Surrogate-model predictions for known or invented materials (not calculations):

When Y5Ru2Sn (#140) is calculated with ML-r2SCAN, the predicted energy gap is 0.0 eV.